ML-r2SCAN with HSE06 band edges gives Nb on Hf's site in Y2Hf2O5Se2 in I4/mmm (in the growth that favours it most) (remark: further charges may be stable) a defect formation enthalpy with the Fermi energy at midgap of 1.71 eV.